Machine-learning estimates, not calculations

SiC (P63mc), H migration by the vacancy mechanism, 4H, on Si's site, paired with a vacancy of Si, charge -1 | surrogate r2SCAN | migration energy: 4.8 eV
Hf0.5Zr0.5O2 in hafnia's polar orthorhombic form, with Hf and Zr in alternate (001) planes, Fe on Hf's site next to a vacancy of O | surrogate HSE06 (remark: shallow levels aren't counted) | ε(-2/-3) referenced to the valence band edge: 5.15 eV
w-AlN, nearest-neighbour pair of the S_N substitutional defect and an interstitial Li atom | surrogate HSE06 (remark: shallow levels aren't counted) | +2/+1 thermodynamic level (from VBM): 4.53 eV
α-quartz SiO2 (P3221), one S atom in place of a host O atom as a nearest neighbour of substitutional F on the O site | ML-HSE06 (remark: shallow levels aren't counted) | +2/+1 thermodynamic level (from VBM): 0.49 eV
diamond-cubic Ge, one In atom in place of a host Ge atom directly beside substitutional O on the Ge site | surrogate HSE06 (remark: shallow levels aren't counted) | transition level above valence band (+1/0): 0.42 eV
bulk 2H-MoS2, Nb_Mo-Ta_Mo complex | surrogate HSE06 | fixed-charge binding energy (q = -2): -0.58 eV
monoclinic HfO2 (P21/c), C on Hf's site next to interstitial Cr | ML-HSE06 | binding energy with pair and constituents neutral: 2.41 eV
bixbyite In2O3, complex of B on the In site and Ca substituting for In | ML-HSE06 (remark: shallow levels aren't counted) | (0/-1) level measured from the valence band maximum: 1.23 eV
diamond cubic Si (Fd-3m), Ag replacing a Si atom paired with interstitial F | ML-estimated HSE06 | complex binding energy, Ag_Si(-1) + F_i(+1) → Ag_Si–F_i(0): 1.11 eV
alpha-Al2O3 (R-3c), nearest-neighbor pair of an extra, interstitial F atom and an extra, interstitial Cu atom | surrogate HSE06 (remark: shallow levels aren't counted) | thermodynamic charge transition level (+2/+1) from the valence band: 1.35 eV
wurtzite GaN (P63mc), complex of carbon in place of one gallium atom and tungsten in place of one gallium atom | ML-estimated HSE06 (remark: shallow levels aren't counted) | +2/+1 ionization level above the VBM: 2.6 eV
crystalline InGaZnO4, with Ga and Zn ordered in rows, Cd_Zn substitution beside substitutional Al on the In sublattice | estimated HSE06 | binding energy in the neutral charge state: 0.1 eV
diamond, 1NN complex of one Sb atom in place of a host C atom with C at an interstitial site | surrogate HSE06 | charge-conserving binding energy for Sb_C(+1) + C_i(+1) → Sb_C–C_i(+2): 0.63 eV
ZrO2, diffusing Ca interstitials with charge +2, tetragonal | ML-estimated r2SCAN | migration barrier: 2.05 eV
wurtzite ZnO, 1NN complex of one Fe atom in place of a host Zn atom with a single Cd atom replacing Zn | estimated HSE06 | binding energy when E_F lies at mid-gap: 0.16 eV
bixbyite Sc2O3, nearest-neighbour configuration of C on the O sublattice and F at a site normally held by O | ML-HSE06 (remark: shallow levels aren't counted) | transition level above valence band (0/-1): 3.08 eV
zinc-blende GaAs, one Ti atom in place of a host Ga atom and As substituting for Ga side by side | estimated HSE06 (remark: shallow levels aren't counted) | thermodynamic +1/0 level above the valence band: 0.85 eV
hexagonal La2O3, Ge on the La sublattice adjacent to a single Cl interstitial | surrogate HSE06 | fixed-charge binding energy (q = +3): 0.54 eV
SiGe, ordered as zinc blende (the real alloy is random), nearest-neighbor pair of substitutional boron on the silicon sublattice and an aluminum atom occupying a silicon site | ML-HSE06 | charge-neutral pair binding energy: -0.28 eV
tetragonal SrTiO3 (I4/mcm), interstitial carbon beside beryllium in place of one strontium atom | estimated HSE06 | complex binding energy, Be_Sr(0) + C_i(+4) → Be_Sr–C_i(+4): 1.89 eV
rock-salt MgO, complex of N at an O site and a Sn_Mg substitution | ML-predicted HSE06 | binding energy of the pair in charge state +2: 0.38 eV
In0.5Ga0.5As, with In and Ga in alternate (001) planes (the real alloy is mostly random), complex of titanium replacing a gallium atom and a beryllium interstitial | ML-estimated HSE06 | energy lowering upon pairing, Ti_Ga(+1) + Be_i(+2) → Ti_Ga–Be_i(+3): -0.62 eV
SnO (P4/nmm), migration of interstitial Br, tetragonal, charge +3 | ML-estimated r2SCAN | diffusion barrier: 1.04 eV
rutile GeO2, one Si atom in place of a host Ge atom paired with K at a site normally held by Ge at nearest-neighbour distance | ML-HSE06 (remark: shallow levels aren't counted) | energy of the +1/0 transition above the valence band top: 0.76 eV